A fitted model's guesses for real and hypothetical materials (not first-principles results).

When the interface of Hg0.3125Mg0.6875S0.5Te0.5 with aluminum antimonide grown on GaSb(110) is calculated with ML-HSE06+SOC (remark: this method failed a lab check), the valence-band edge of the first layer above that of the second layer is -1.12 eV. When monoclinic Be2 Br18 Cd1 Ce1 Pt2 (P2_1/c) is calculated with ML-DFT-r2SCAN, the formation enthalpy is -0.94 eV atom⁻¹. We ran ML-HSE06+SOC on the interface of In0.4375Al0.5625As0.9375P0.0625 with In0.125Al0.75Ga0.125As0.875P0.125 grown on AlP0.3125Sb0.6875(110) (remark: this method failed a lab check) and found that its valence-band edge of the first layer above that of the second layer is 0.02 eV. When amorphous Ta60Pb32Si8 oxide is calculated with ML-DFT-r2SCAN (remark: a learned potential made the glass), the ε(0) is 18.7. We ran ML-DFT-r2SCAN on TbPd2PtIn (P4mm) and found that its bulk resistivity at room temperature is 10.8 micro-ohm cm. When Ca2Al9In3WO23 (R-3m) is calculated with ML-DFT-HSE06, the ε(0) is 13.8. We ran ML-r2SCAN with HSE06 band edges on the O vacancy (V_O) in trigonal BaSb2O6 (barium metaantimonate) (P-31m) (remark: further charges may be stable) and found that its (0/+) charge transition level above the VBM is 2.68 eV. We ran ML-DFT-r2SCAN on a film of Ca3Au on amorphous hafnium silicate (remark: a learned potential made the glass) and found that its rigid work of separation is 2.46 J m-2. When thallium hexachloroplatinate (100) on SrIn2P2(10-10) is calculated with ML-r2SCAN+rVV10 with HSE06 band edges, the valence-band edge of the film above that of the substrate is -2.61 eV. When Ni(111) on La2SiO5(−101) (X1 oxyorthosilicate structure) is calculated with ML-r2SCAN+rVV10 (remark: this method failed a lab check), the W_sep is 1.21 J m-2. When BaPdS2(110) covered by rhenium(10-11) is calculated with ML-r2SCAN+rVV10 with HSE06 band edges (remark: this method failed a lab check), the Ec − EF at the interface is 0.00 eV. We ran ML-DFT-HSE06 on triclinic La1 O8 Tc1 Y2 (P-1) and found that its estimated VBM–CBM gap is 2.07 eV.